Surrogate-model predictions

Q: What does ML-estimated r2SCAN+rVV10 give for Fm-3m Co2MnSi(111) on P63/mmc Nb4AlC3(0001)?
A: The work of separation is 4.6 J/m².

Q: What does ML-estimated r2SCAN+rVV10 give for an orthorhombic ZrSi2(021)/cubic Cu3Au(110) stack?
A: The work of separation is 2.87 J/m².

Q: What does ML-estimated r2SCAN+rVV10 give for a cubic Na(110)/rhombohedral PtCoO2(11-20) stack?
A: The work of separation is 1.61 J/m².

Q: What does ML-estimated r2SCAN+rVV10 give for a rhombohedral PdCoO2(01-15)/tetragonal NdSF(001) stack (remark: this method failed a lab check: work of separation)?
A: The work of separation is 1.5 J/m².

Q: What does ML-estimated r2SCAN+rVV10 give for a cubic CuAu3(111)/monoclinic MoO2(010) stack?
A: The work of separation is 1 J/m².

Q: What does ML-estimated r2SCAN+rVV10 give for a trigonal Ti3O(0001)/orthorhombic SrCaSi(100) stack (remark: this method failed a lab check: work of separation)?
A: The work of separation is 1.16 J/m².

Task: estimate the ML-estimated r2SCAN+rVV10 result for a cubic NdZn(100)/hexagonal Pt2B(0001) stack.
Answer: work of separation 3.69 J/m²

Q: What does ML-estimated r2SCAN+rVV10 give for Pm-3m FeNi3(100) on P-3m1 SnS2(0001) (remark: this method failed a lab check: work of separation)?
A: The work of separation is 2.78 J/m².